Calculated results with some random noise added

monoclinic gallium oxide, Al-vacancy pair (Al<sub>Ga</sub>–V<sub>O</sub>) by approximate hybrid DFT (HSE06) (remark: Al_Ga–v_O(+2) has rearranged away from the named sites) → binding energy (positive if they attract) (Al_Ga(0) + v_O(+2) → Al_Ga–v_O(+2)) 0.05 eV
wurtzite AlN [P63mc], Si on Al's site next to Zn on Al's site by approximate hybrid DFT (HSE06) → transition level above valence band (+1/0) 0.21 eV
sinoite (disilicon dinitride oxide), C-vacancy pair (C<sub>N</sub>–V<sub>O</sub>) by approximate hybrid DFT (HSE06) → binding energy (positive if they attract) (C_N(0) + v_O(0) → C_N–v_O(0)) -0.1 eV
hexagonal boron nitride, O-vacancy pair (O<sub>N</sub>–V<sub>B</sub>) by approximate hybrid DFT (HSE06) → transition level above valence band (-1/-2) 4.21 eV
zircon-type ZrSiO<sub>4</sub>, N-vacancy pair (N<sub>O</sub>–V<sub>O</sub>) by approximate hybrid DFT (HSE06) (remark: N_O–v_O(+1) has rearranged away from the named sites) → transition level above valence band (+1/-1) 4.09 eV
theta-alumina, N-Si pair (N<sub>O</sub>–Si<sub>Al</sub>) by approximate hybrid DFT (HSE06) → transition level below conduction band (+2/+1) 6.22 eV
GaN [P63mc], Pt migration by the interstitial mechanism, wurtzite, charge 0 by approximate DFT (r2SCAN) → migration barrier (within the (0 0 1) plane) 1.05 eV
monoclinic zirconia [P2<sub>1</sub>/c], interstitial Au diffusion, charge state +3 by approximate DFT (r2SCAN) → migration barrier (within the (1 0 0) plane) 3.47 eV
wurtzite zinc oxide, Na-Zn pair (Na<sub>Zn</sub>–Zn<sub>i</sub>) by approximate hybrid DFT (HSE06) (remark: Na_Zn–Zn_i(+1) has rearranged away from the named sites; a level of Na_Zn may be missing) → binding energy (positive if they attract) (Fermi level at the conduction band's bottom) 2.57 eV
IGZO (InGaZnO<sub>4</sub>) [P2/m], Li-N pair (Li<sub>Zn</sub>–N<sub>O</sub>), an ordered alloy by approximate hybrid DFT (HSE06) (remark: Li_Zn–N_O(+4) has rearranged away from the named sites; Li_Zn–N_O(+4) may not be converged; N_O(+4) may not be converged) → binding energy (positive if they attract) (Li_Zn(0) + N_O(+4) → Li_Zn–N_O(+4)) 0.91 eV
zincblende Si<sub>0.5</sub>Ge<sub>0.5</sub> [F-43m], C-vacancy pair (C<sub>Si</sub>–V<sub>Si</sub>), an ordered alloy by approximate hybrid DFT (HSE06) (remark: C_Si–v_Si(-2) can rearrange into a lower defect; C_Si–v_Si can rearrange into a lower defect; C_Si(0) can rearrange into a lower defect) → binding energy (positive if they attract) (C_Si(0) + v_Si(-2) → C_Si–v_Si(-2)) 0.47 eV
tetragonal tin monoxide [P4/nmm], diffusion of O-site Cl via O vacancies, charge state +1 by approximate hybrid DFT (HSE06) → migration barrier (within the (0 0 1) plane) 2.31 eV
ordered Hf<sub>0.5</sub>Zr<sub>0.5</sub>O<sub>2</sub> [Pc], Mg-N pair (Mg<sub>Hf</sub>–N<sub>O</sub>), an ordered alloy by approximate hybrid DFT (HSE06) → binding energy (positive if they attract) (Mg_Hf(-2) + N_O(-1) → Mg_Hf–N_O(-3)) -0.54 eV
zinc-blende ZnSe [F-43m], Al on Zn's site next to a vacancy of Zn by approximate hybrid DFT (HSE06) (remark: the host may rearrange around Al_Zn–v_Zn(+1)) → binding energy (positive if they attract) (Al_Zn(+1) + v_Zn(0) → Al_Zn–v_Zn(+1)) 0.27 eV
HfO2 [Pca21], Y on Hf's site next to interstitial H by approximate hybrid DFT (HSE06) → binding energy (positive if they attract) (Fermi level at mid-gap) 0.34 eV
4H-silicon carbide, P-C pair (P<sub>C</sub>–C<sub>i</sub>) by approximate hybrid DFT (HSE06) → binding energy (positive if they attract) (P_C(+1) + C_i(-2) → P_C–C_i(-1)) 0.65 eV
HfSiO4 [I41/amd], P on Si's site next to Y on Hf's site by approximate hybrid DFT (HSE06) → transition level above valence band (0/-2) 6.37 eV
ZB gallium arsenide, B-H pair (B<sub>Ga</sub>–H<sub>i</sub>) by approximate hybrid DFT (HSE06) → binding energy (positive if they attract) (Fermi level at the conduction band's bottom) 1.27 eV
bixbyite yttrium oxide [Ia-3], interstitial Mg diffusion, charge state +2 by approximate DFT (r2SCAN) → migration barrier (in all three dimensions) 1.17 eV
cubic scandium oxide, N-Si pair (N<sub>O</sub>–Si<sub>Sc</sub>) by approximate hybrid DFT (HSE06) → binding energy (positive if they attract) (N_O(0) + Si_Sc(+1) → N_O–Si_Sc(+1)) 0.11 eV
C [Fd-3m], B on C's site next to B on C's site by approximate hybrid DFT (HSE06) → binding energy (positive if they attract) (B_C(-1) + B_C(-1) → B_C–B_C(-2)) -2.34 eV
zincblende indium phosphide [F-43m], interstitial vanadium diffusion, charge state +2, unpaired electrons: 3 by approximate DFT (r2SCAN) → migration barrier (in all three dimensions) 1.25 eV
quartz (silica) [P3<sub>2</sub>21], Al-S pair (Al<sub>Si</sub>–S<sub>O</sub>) by approximate hybrid DFT (HSE06) (remark: Al_Si–S_O(+3) may not be converged) → transition level above valence band (+3/+2) 0.15 eV
W [Im-3m], B migration by the interstitial mechanism, bcc by approximate DFT (r2SCAN) → migration barrier (in all three dimensions) 1.1 eV
MgO [Fm-3m], Li on Mg's site next to Na on Mg's site by approximate hybrid DFT (HSE06) → binding energy (positive if they attract) (Li_Mg(0) + Na_Mg(-1) → Li_Mg–Na_Mg(-1)) 0.18 eV
bixbyite indium oxide, F-Zn pair (F<sub>O</sub>–Zn<sub>In</sub>) by approximate hybrid DFT (HSE06) → binding energy (positive if they attract) (between neutral defects) 2.4 eV
TiC [Fm-3m], Ni migration by the vacancy mechanism, rock-salt, on Ti's site, paired with a vacancy of Ti by approximate DFT (r2SCAN) (remark: The search reached its limit of time before it had tried every likely hop, so a lower path is likelier than usual; The C atoms round a vacancy of Ti can bond to each other in many ways, of which a search meets only some) → migration barrier (in all three dimensions) 5.88 eV
α-germanium, Bi-C pair (Bi<sub>Ge</sub>–C<sub>Ge</sub>) by approximate hybrid DFT (HSE06) → transition level below conduction band (+1/0) 0.69 eV
wurtzite beryllium oxide [P6<sub>3</sub>mc], interstitial Ag diffusion, charge state 0, unpaired electrons: 1 by approximate hybrid DFT (HSE06) → migration barrier (within the (0 0 1) plane) 2.01 eV
silicon-I, Au-Bi pair (Au<sub>Si</sub>–Bi<sub>Si</sub>) by approximate hybrid DFT (HSE06) (remark: at or just beyond a band edge in HSE06) → transition level above valence band (+2/+1) -0.08 eV
rhombohedral lanthanum aluminate, Si-vacancy pair (Si<sub>Al</sub>–V<sub>La</sub>) by approximate hybrid DFT (HSE06) → binding energy (positive if they attract) (Fermi level at mid-gap) 0.13 eV
zincblende gallium antimonide [F-43m], interstitial Li diffusion, charge state +1 by approximate hybrid DFT (HSE06) → migration barrier (in all three dimensions) 0.02 eV